Surrogate-model predictions

Within surrogate r2SCAN+rVV10, LaPt2(111)/BaAg2(011) is found to have an ideal work of separation (W_sep) of 1.41 J/m^2.
P63/mmc V2AlC(0001) on Pm-3m TiRu(110) was studied in surrogate r2SCAN+rVV10, where its ideal work of separation (W_sep) equals 5.54 J/m^2.
Pm-3m SrMg(110) on F-43m CuI(110) was studied in surrogate r2SCAN+rVV10 (remark: this method failed a lab check: work of separation), where its ideal work of separation (W_sep) equals 1.23 J/m^2.
Within surrogate r2SCAN+rVV10, Mg(0001)/Nb4O5(100) is found to have an ideal work of separation (W_sep) of 2.06 J/m^2.
Within surrogate r2SCAN+rVV10, Ta(110)/CuAu(101) is found to have an ideal work of separation (W_sep) of 3.94 J/m^2.
Within surrogate r2SCAN+rVV10, YB12(110)/Ti3B4(001) is found to have an ideal work of separation (W_sep) of 4.83 J/m^2.
Within surrogate r2SCAN+rVV10, ferroelectric orthorhombic ZrO2(110)/PtS(101) is found to have an ideal work of separation (W_sep) of 1.25 J/m^2.
Within surrogate r2SCAN+rVV10, In(110)/hexagonal C(0001) is found to have an ideal work of separation (W_sep) of 0.3 J/m^2.
Within surrogate r2SCAN+rVV10, ZrTe2(0001)/Nb3B2(100) is found to have an ideal work of separation (W_sep) of 1.74 J/m^2.
SrMg2As2(0001)/MgH2(100) was studied in surrogate r2SCAN+rVV10, where its ideal work of separation (W_sep) equals 0.55 J/m^2.
Within surrogate r2SCAN+rVV10, W5Si3(110)/Nb(110) is found to have an ideal work of separation (W_sep) of 4.73 J/m^2.
hexagonal NbN(10-10)/WO3(001) was studied in surrogate r2SCAN+rVV10 (remark: this method failed a lab check: work of separation), where its ideal work of separation (W_sep) equals 0.8 J/m^2.
Within surrogate r2SCAN+rVV10, Mo(100)/Lu2Si2O7(010) (remark: this method failed a lab check: work of separation) is found to have an ideal work of separation (W_sep) of 1.9 J/m^2.
Within surrogate r2SCAN+rVV10, HfRu(100)/ScNi2(111) is found to have an ideal work of separation (W_sep) of 4.56 J/m^2.
K(110)/Sn-terminated SrSnO3(010) was studied in surrogate r2SCAN+rVV10 (remark: this method failed a lab check: a work of adhesion's change between two substrates), where its separation work equals 1.56 J/m^2.
Within surrogate r2SCAN+rVV10, I4/mcm Ta2Si(101) on P63/mcm Hf5Ge3(10-11) is found to have an ideal work of separation (W_sep) of 4.23 J/m^2.